Estimated by a model fitted to DFT

{"compound": "P6_3/mmc AuSn (10-11) deposited on Ccce AuSn4 (110)", "method": "estimated r2SCAN+rVV10", "work of separation [J/m²]": 1.21}